PtMgCu2O4 (Cmmm), at 300 K; ML-r2SCAN+U; isotopically pure lattice thermal conductivity: 27.0 W/m·K
LiBS2 (Pna21), (1 1 2) facet; ML-DFT-r2SCAN; ionisation energy: 5.98 eV
CuNiIr4Se8 (P-43n); ML-DFT-r2SCAN; direction-averaged coefficient of linear thermal expansion (CLTE) at room temperature: 7.8 ppm/°C
Rh2Sn (Pnma), neutral Sn vacancy, Sn-rich; ML-DFT-r2SCAN; formation energy E_f: 3.17 eV